Estimated by a model fitted to DFT

According to surrogate HSE06, the Ca_Hf-P_Hf complex in monoclinic HfO2 (remark: shallow levels aren't counted) has a transition level below conduction band (+1/-1) of 4.46 eV.